Surrogate-model predictions

Q: What does ML-r²SCAN+rVV10 give for the R-3m RbLaSe2 (10-14)/I4/mmm Na4OI2 (001) interface?
A: The work of separation per unit area is 0.43 J m⁻².

Q: What does ML-r²SCAN+rVV10 give for the P4/mbm Hf3Si2 (100)/Pm-3m YbHg (110) interface?
A: The work of separation per unit area is 2.26 J m⁻².

Q: What does ML-r²SCAN+rVV10 give for the Pm-3n Mo3Ga (100)/Fm-3m strontium sulfide (100) interface (remark: this method failed a lab check: work of separation)?
A: The work of separation per unit area is 1.07 J m⁻².

Task: estimate the ML-r²SCAN+rVV10 result for the Fd-3m germanium (110)/Pnma strontium stannate (010) interface.
Answer: work of separation per unit area 1.42 J m⁻²

Q: What does ML-r²SCAN+rVV10 give for the Pm-3m LuPd (110)/Pm-3m ZrRu (100) interface?
A: The work of separation per unit area is 4.06 J m⁻².

Task: estimate the ML-r²SCAN+rVV10 result for P63/mcm Ti5Si3(10-10) on Fd-3m Ca2Nb2O7(110) (remark: this method failed a lab check: work of separation).
Answer: work of separation per unit area 2.12 J m⁻²

Task: estimate the ML-r²SCAN+rVV10 result for the Pm-3m Sc3InN (111)/R-3m yttrium oxyfluoride (0001) interface (remark: this method failed a lab check: work of separation).
Answer: work of separation per unit area 1.4 J m⁻²

Task: estimate the ML-r²SCAN+rVV10 result for the interface between Cu3Au (111) and lanthanum oxide (0001) (remark: this method failed a lab check: a work of adhesion's change between two substrates).
Answer: interface separation energy 0.89 J m⁻²

Task: estimate the ML-r²SCAN+rVV10 result for Pm-3m HfRu(111) on P63/mmc Pm(0001).
Answer: work of separation per unit area 3.49 J m⁻²

Q: What does ML-r²SCAN+rVV10 give for the I4/mmm diplatinum silicide (112)/Fm-3m palladium (100) interface?
A: The work of separation per unit area is 3.66 J m⁻².

Q: What does ML-r²SCAN+rVV10 give for the Fm-3m titanium carbide (100)/Fm-3m rubidium selenide (111) interface (remark: this method failed a lab check: work of separation)?
A: The work of separation per unit area is 0.24 J m⁻².

Task: estimate the ML-r²SCAN+rVV10 result for the Fd-3m carbon (111)/I-42d CuPN2 (100) interface.
Answer: work of separation per unit area 3.85 J m⁻²

Task: estimate the ML-r²SCAN+rVV10 result for the interface between cobalt aluminide (110) and zirconium nitride (110) (remark: this method has passed no lab check, and failed one on pairs that react).
Answer: interface separation energy 3.23 J m⁻²

Task: estimate the ML-r²SCAN+rVV10 result for the Fm-3m palladium (111)/Pnma tin selenide (100) interface (remark: this method failed a lab check: work of separation).
Answer: work of separation per unit area 1.8 J m⁻²

Q: What does ML-r²SCAN+rVV10 give for the P4/mmm Ba2Nb5O9 (001)/R-3m KNdTe2 (10-14) interface (remark: this method failed a lab check: work of separation)?
A: The work of separation per unit area is 0.85 J m⁻².

Task: estimate the ML-r²SCAN+rVV10 result for P6/mmm MgB2(0001) on Fd-3m ZrW2(111).
Answer: work of separation per unit area 7.76 J m⁻²